Learned estimates of DFT results for possibly hypothetical materials (not simulated directly):

We ran ML-HSE06 on Te8H20LaNaO4 in P21212 and found that its predicted band gap is 2.05 eV.

We ran ML-HSEsol on RbPaTe$_3$ in Pm$\bar{3}$m, No. 221 and found that its predicted band gap is 0.84 eV.

When NiPt(NH$_3$)$_4$(Ti$_2$O$_4$)$_2$·4H$_2$O in I222, No. 23 is calculated with ML-HSE06, the predicted band gap is 3.60 eV.

We ran ML-HSE06 on Ta$_2$PtSe$_2$S$_4$ in C2/m, No. 12 and found that its predicted band gap is 0.00 eV.

We ran ML-HSE06 on NaRbK$_4$Bi$_2$ in P$\bar{6}$m2, No. 187 and found that its predicted band gap is 0.33 eV.

When Mg$_2$FeGaO$_5$ in Pnma, No. 62 is calculated with ML-HSE06, the predicted band gap is 3.42 eV.

We ran ML-HSE06 on RbKTeS$_4$ in Cm, No. 8 and found that its predicted band gap is 2.23 eV.

When Hf$_{36}$TiH$_{18}$Cl$_3$O$_{11}$ in P2$_1$, No. 4 is calculated with ML-HSE06, the predicted band gap is 0.00 eV.

When Al$_2$Ge$_2$O$_7$ in C2/m, No. 12 is calculated with ML-HSEsol, the predicted band gap is 5.81 eV.

When KAg3Se2 in C2/m is calculated with ML-DD-RSH-CAM with spin-orbit coupling, the predicted band gap is 1.14 eV.

We ran ML-HSE06 on La$_4$SbAsTe$_2$ in P2/m, No. 10 and found that its predicted band gap is 0.00 eV.

We ran ML-HSE06 on Nb4Au2ClO12F in P1 and found that its predicted band gap is 2.39 eV.

When TlInF$_4$ in P2$_1$/m, No. 11 is calculated with ML-HSE06, the predicted band gap is 4.59 eV.

We ran ML-HSE06 on CdCaCl$_4$ in R$\bar{3}$m, No. 166 and found that its predicted band gap is 5.39 eV.

We ran ML-HSE06 on Lu2VO5 in C2/m and found that its predicted band gap is 2.70 eV.

We ran ML-HSE06 on Na$_4$BiInO$_6$ in C2, No. 5 and found that its predicted band gap is 3.01 eV.

We ran ML-HSE06 on CuCoBi$_4$S$_8$ in F$\bar{4}$3m, No. 216 and found that its predicted band gap is 1.26 eV.

When CaP2O6 in C2/c is calculated with ML-HSE06, the predicted band gap is 7.69 eV.

We ran ML-HSE06 on RaCoAs$_2$ in Cmmm, No. 65 and found that its predicted band gap is 0.00 eV.

We ran ML-HSE06 on V$_5$Rh$_4$Pd in P4/mmm, No. 123 and found that its predicted band gap is 0.00 eV.

We ran ML-HSE06 on Li$_{16}$Bi$_8$AlB$_7$O$_{32}$ in C2, No. 5 and found that its predicted band gap is 3.64 eV.

We ran ML-HSE06 on Sc$_6$SbP$_5$ in C2/m, No. 12 and found that its predicted band gap is 0.00 eV.

We ran ML-HSEsol on Mg$_{11}$GaTe$_8$S$_4$ in P1, No. 1 and found that its predicted band gap is 1.29 eV.

We ran ML-DD-RSH-CAM with spin-orbit coupling on BaWO$_4$ (barium tungstate) in I4$_1$/a, No. 88 and found that its predicted band gap is 8.30 eV.